formula & functional & conduction band step from the substrate to the film [eV] \\
\hline
tetragonal BaAu$_{2}$O$_{4}$(112) on top of cubic silicon(110) & ML-r2SCAN+rVV10 with HSE06 band edges & 0.40 \\
F-43m InAs(110) on Pbcn MgTe2O5(001) & ML-r2SCAN+rVV10 with HSE06 band edges & -2.12 \\